Rough figures, taken from calculations and perturbed at random

| compound | space group | system | functional | remark | (2+/1+) level relative to the valence band maximum [eV] |
|---|---|---|---|---|---|
| α-quartz SiO2 | P3221 | N on O's site next to N on O's site | approximate HSE | the host may rearrange around N_O–N_O(+2) | 0.76 |